LiSb₃Se₈ in P2₁/c, (111) surface plane by ML-r²SCAN → IP 5.39 eV
Au₄Ca₂Pb₇Tl in Cmmm by ML-r²SCAN → formation energy -0.31 eV per atom
Si2AgScO6 in Fm-3m by ML-r²SCAN → average electron effective mass 0.56 m_0
F₆OsRb in R3̄m, (101̄4) surface plane by ML-r²SCAN → surface energy 0.13 J/m^2
Mg0.1875Zn0.8125O/ZnO on ZnSe(10−10) by ML-HSE06 with spin–orbit coupling (remark: this method failed a lab check) → conduction band lineup (ZnO measured from Mg₀.₁₈₇₅Zn₀.₈₁₂₅O) -0.25 eV
Au₄Fe₃Ir₆Nb₅Pd₄ in Pmmm by ML-r²SCAN → ωp 2.66 eV
Zr₂₂Ta₅.₅Hf₄.₉O₆₇.₆ glass by ML-r²SCAN with HSE06's shift (remark: a learned potential made the glass; this method failed a lab check) → predicted Tauc-plot optical bandgap 4.93 eV
BaMoO₃(100) (Pm3̄m)/YCuO₂(101̄0) (P6₃/mmc) by ML-r²SCAN+rVV10 with HSE06 band edges (remark: this method failed a lab check) → ΦBn 1.69 eV
MgSSe (56.25% Se)/InAlAs (6.25% In) heterojunction, (001) orientation, at the in-plane lattice constant of AlAs₀.₂₅P₀.₇₅ by ML-HSE06 with spin–orbit coupling (remark: this method failed a lab check) → valence band lineup (MgS₀.₄₃₇₅Se₀.₅₆₂₅ measured from In₀.₀₆₂₅Al₀.₉₃₇₅As) -1.68 eV
CsCuTe in Cmcm, (011) surface plane by ML-r²SCAN+rVV10 → surface energy 0.23 J/m^2
BiCoO₃ in P4mm by ML-r²SCAN+U → average electron effective mass 4.3 m_0
Rh₂SbSe₄Sr in I4mm by ML-r²SCAN+rVV10 → ωp 2.66 eV
GaGeAsTe glass (atomic ratio Ga:Ge:As:Te = 11:4:28:57) by ML-r²SCAN+rVV10 (remark: a learned potential made the glass) → formation energy relative to the pure elements -0.01 eV per atom
Fe₄Ga₄Zn₃ in I4/mmm by ML-r²SCAN → formation energy -0.01 eV per atom
Cl₈H₂RbSn in P1̄ by ML-r²SCAN+rVV10 → valence-band hole effective mass 8.3 m_0
SrBi₂O₄(100) (C2/m) on a CaHfO₃(110) (P4mm) substrate, lattice match 2 by ML-r²SCAN+rVV10 (remark: this method failed a lab check) → W_sep 0.66 J/m^2
GaSiAsTeSe glass (atomic ratio Ga:Si:As:Te:Se = 21:10:25:34:10) by an ML model of a learned potential → specific mass 4.73 g/cm^3
BaGe₂Ni₃ in P6₃/mmc, (101̄0) surface plane by ML-r²SCAN → surface energy 1.20 J/m^2
Cu₂Mo₄O₁₆Sr₃ in P1, at a temperature of 300 K by ML-r²SCAN+U → lattice contribution to thermal conductivity in the isotopically pure limit 1.04 W/(m K)
Al₀.₆₂₅Ga₀.₃₇₅As₀.₀₆₂₅Sb₀.₉₃₇₅/In₀.₆₈₇₅Al₀.₁₈₇₅Ga₀.₁₂₅As heterojunction, (110) orientation, at the in-plane lattice constant of GaSb by ML-HSE06 with spin–orbit coupling (remark: this method failed a lab check) → conduction band lineup (In₀.₆₈₇₅Al₀.₁₈₇₅Ga₀.₁₂₅As measured from Al₀.₆₂₅Ga₀.₃₇₅As₀.₀₆₂₅Sb₀.₉₃₇₅) -1.26 eV
MgIn₂S₄(100) (Fd3̄m) on a RbNdSe₂(0001) (R3̄m) substrate by ML-r²SCAN+rVV10 (remark: this method failed a lab check) → W_sep 0.43 J/m^2
Ag₂O₇P₂Zn in P4₂/mnm by ML-r²SCAN+rVV10 → average electron effective mass 0.50 m_0
BiCrSe3 in Cmc21 by ML-r²SCAN+rVV10 → formation energy -0.58 eV per atom
CsHSb in C2/m, (100) surface plane by ML-r²SCAN+rVV10 → IP 2.62 eV
Ni(111)/Ti-terminated 211 MAX-structured Ti₂AlN(0001) interface by ML-r²SCAN+rVV10 (remark: this method failed a lab check) → W_sep 5.62 J/m^2
Mn₃PdSi in P2₁2₁2₁, (001) surface plane by an ML model of the study of adsorption in HSE06 (starting from r²SCAN's structures) → E_ads(H) from HSE06 -0.55 eV
MgNpO₈PtSi in P1̄, (12̄1) surface plane by ML-r²SCAN → surface energy 0.94 J/m^2
BaF₆LiOZn in F4̄3m by ML-G0W0 with spin-orbit coupling → predicted VBM–CBM gap 3.48 eV
RuTm₃ in Pnma, (021) surface plane by ML-r²SCAN → surface energy 1.26 J/m^2
Si₂₅.₇Mg₁₁.₅O₆₂.₈ glass by ML-r²SCAN+rVV10 (remark: a learned potential made the glass) → gravimetric density 2.52 g/cm^3
Sr2Nb2O7 in Cmc21 by ML-r²SCAN (remark: without LO-TO splitting) → highest-frequency Γ mode without LO–TO splitting 867 cm⁻¹
ML WSe₂/Cu(110) interface by ML-r²SCAN+rVV10 → Wad (unrelaxed) 0.89 J/m^2